Properties predicted by machine learning (not simulated directly).

* Sr3WO6 (R-3), Hf on Sr's site: ML-HSE06 (remark: further charges may be stable) trap level E_t − E_v (+/0) 4.29 eV
* monoclinic Co30 Mn10 Si8 Y3 Zr1 (Cm, no. 8): ML-r2SCAN bulk modulus B_0 165 GPa
* ZrO₂ with a HfMg metal gate, interfacial oxygen 2 nm⁻²: ML-r2SCAN (remark: a learned potential made the glass) unrelaxed W_ad 3.60 J m⁻²
* cubic Cd4 Se3 Te1 (P-43m, no. 215), In replacing Cd: ML-r2SCAN+rVV10 with HSE06 band edges (remark: further charges may be stable) trap level E_t − E_v (+/0) 1.39 eV
* interface of In₀.₁₂₅Al₀.₁₈₇₅Ga₀.₆₈₇₅As with GaAs, strained to GaAs (001): ML-HSE06 + SOC (remark: this method failed a lab check) conduction band offset (GaAs relative to In₀.₁₂₅Al₀.₁₈₇₅Ga₀.₆₈₇₅As) -0.03 eV
* SiAs2O7 (P-1): ML-r2SCAN optical permittivity ε_opt 2.98
* interface of Ag₀.₅K₀.₅TaO₃ with CaSnO₃, strained to LSAT (001): an ML model of a dielectric-dependent hybrid + SOC (remark: this method failed a lab check) conduction band offset (CaSnO₃ relative to K₀.₅Ag₀.₅TaO₃) 0.84 eV
* monoclinic Si2 Zn1 Zr2 (C2/m, no. 12): ML-r2SCAN shear modulus μ 89 GPa
* tetragonal Be32 Cu8 Li16 Si7(102) (I-42m, no. 121): ML-r2SCAN surface energy σ 1.49 J m⁻²
* rhombohedral Au1 Se1(0001) (R3m, no. 160): ML-RPBE ΔE_NH₃* (RPBE) -0.36 eV
* TaRh₃/β-Ga₂O₃ (-201) metal-semiconductor junction: ML-r2SCAN with HSE06 band edges (remark: this method failed a lab check) φ_Bn 0.33 eV
* orthorhombic La2 Mg1 Te5 Zn1 (Cmc2₁, no. 36), O replacing Te, at the chemical potential limit most favorable to the defect: ML-r2SCAN+rVV10 with HSE06 band edges (remark: further charges may be stable) formation energy with the Fermi level at midgap 1.92 eV
* W (110) on polar orthorhombic hafnia-type ZrO₂ (210): ML-r2SCAN+rVV10 with HSE06 band edges φ_Bn 1.70 eV
* glassy Si₁₂As₃₉Te₄₉: ML-r2SCAN+D3 (remark: a learned potential made the glass) estimated E_gap (excl. tail states) 1.14 eV
* tetragonal Nd2 O4 Zn1(100) (I4cm, no. 108): ML-r2SCAN surface energy σ 0.99 J m⁻²
* RhTe₂ contact to ML InSe: ML-r2SCAN+rVV10 work per unit area to rigidly separate the interface 0.29 J m⁻²
* CuAu5Al (Cmcm): ML-PBEsol room-temperature resistivity 9.5 micro-ohm cm
* orthorhombic Ag2 Ge1 Mg1 Se4 (Pmma, no. 51), Mg-on-Ge antisite defect, at the chemical potential limit most favorable to the defect: ML-r2SCAN with HSE06 band edges (remark: further charges may be stable) formation energy with the Fermi level at midgap 1.54 eV
* orthorhombic Ba2 In1 Te5 Y1 (Cmc2₁, no. 36), Ba vacancy, at the chemical potential limit most favorable to the defect: ML-r2SCAN+rVV10 with HSE06 band edges (remark: further charges may be stable) formation energy with the Fermi level at midgap 1.34 eV
* monoclinic Ni1 O6 Pd1 Tl2 (C2/m, no. 12): ML-r2SCAN+U estimated band gap 0.47 eV
* monoclinic Cu2 Hg1 S2 Si1 Te2 (C2, no. 5), P replacing Te: ML-HSE06 (remark: further charges may be stable) trap level E_t − E_v (0/−) 0.09 eV
* monoclinic B1 Rh1 V3 (C2/m, no. 12): ML-r2SCAN bulk modulus B_0 231 GPa
* monolayer α-In2Se3 (tetrahedral In down) on NiTe2: ML-r2SCAN+rVV10 with HSE06 band edges (remark: this method failed a lab check) φ_Bn 0.60 eV
* tetragonal Be2 O8 P2 V1 (P4₂/mcm, no. 132), Be vacancy diffusion, ion charge: 2, path: the easiest: ML-HSE06 on a learned potential's paths E_mig 2.20 eV